At the ML-r²SCAN+rVV10 level, the (010) surface of Sb2TeS5 (Cmcm) shows an ionization potential of 5.71 eV.
According to an ML model of a learned potential, amorphous As29Si15Te31S25 has a ρ_mass of 3.85 g/cm^3.
According to ML-r²SCAN+rVV10, Tl3AsO3S (R3m) has a me* of 0.51 m0.
At the ML-r²SCAN+rVV10 level, CaZn3Te4 (R-3) (at 300 K) shows a κL (isotopically pure) of 1.19 W/(m·K).
According to ML-r²SCAN with HSE06 band edges, the AuCu3/diamond(111) metal-semiconductor junction (remark: this method failed a lab check) has a ΦBn of 4.20 eV.
At the ML-r²SCAN+rVV10 level, Sc4Sm2S9 (P-3c1) shows a me* of 1.88 m0.
According to ML-DFT (r2SCAN), Ac3ScS6 (Pn-3) has an estimated E_gap of 2.61 eV.
According to ML-r²SCAN with HSE06 band edges, interstitial Cu in MgF2 (P42/mnm) (remark: further charges may be stable) has a (0/1-) defect level above the top of the valence band of 8.28 eV.